Estimated by a model fitted to DFT

We ran surrogate r2SCAN on Co migration by the interstitial mechanism in SiC [P63mc] (4H, charge +3) and found that its migration barrier is 3.14 eV. When the complex formed by a Sb-on-Zn substitution and a Si-on-Zn substitution in ZnO is calculated with surrogate HSE06 (remark: shallow levels aren't counted), the triple donor level (+3/+2) above E_v is 2.04 eV.